Machine-learning estimates, not calculations

{"compound": "tetragonal SrGa4(101) covered by trigonal TiTe2(0001)", "method": "ML-estimated r2SCAN+rVV10", "interfacial work of separation [J/m2]": 0.91}
{"compound": "tetragonal BaWO4(112) covered by cubic LaRh2(100)", "method": "ML-estimated r2SCAN+rVV10", "remark": "this method failed a lab check: work of separation", "interfacial work of separation [J/m2]": 1.02}
{"compound": "6H SiC(0001)B covered by hexagonal Be(0001)", "method": "ML-estimated r2SCAN+rVV10", "remark": "this method failed a lab check: work of separation", "interfacial work of separation [J/m2]": 3.14}
{"compound": "tetragonal PtS(100) covered by orthorhombic CaSO4(100)", "method": "ML-estimated r2SCAN+rVV10", "interfacial work of separation [J/m2]": 0.38}
{"compound": "D03 Fe3Al(100) covered by hexagonal VB2(10-11)", "method": "ML-estimated r2SCAN+rVV10", "interfacial work of separation [J/m2]": 4.45}
{"compound": "hexagonal BN(0001) covered by hexagonal NiSb(0001)", "method": "ML-estimated r2SCAN+rVV10", "remark": "this method failed a lab check: work of separation", "interfacial work of separation [J/m2]": 0.69}
{"compound": "monoclinic Ta2O5(100) covered by hexagonal V2AlC(0001)", "method": "ML-estimated r2SCAN+rVV10", "remark": "this method failed a lab check: work of separation", "interfacial work of separation [J/m2]": 2.72}
{"compound": "Ni(001)/Si-ended Ti3SiC2(0001) interface", "method": "ML-estimated r2SCAN+rVV10", "remark": "this method has passed no lab check, and failed one on pairs that react", "interfacial work of separation [J/m2]": 5.14}
{"compound": "P63/mmc Nd(0001) on Pbam Ru5Si3(010)", "method": "ML-estimated r2SCAN+rVV10", "interfacial work of separation [J/m2]": 3.72}
{"compound": "I4/mmm In(001) on F-43m ZnS(100)", "method": "ML-estimated r2SCAN+rVV10", "remark": "this method failed a lab check: work of separation", "interfacial work of separation [J/m2]": 0.97}
{"compound": "tetragonal RbAlF4(001) covered by monoclinic TaSb2(20-1)", "method": "ML-estimated r2SCAN+rVV10", "remark": "this method failed a lab check: work of separation", "interfacial work of separation [J/m2]": 0.2}
{"compound": "delafossite PtCoO2(0001) covered by fcc Ag(100)", "method": "ML-estimated r2SCAN+rVV10", "interfacial work of separation [J/m2]": 3.74}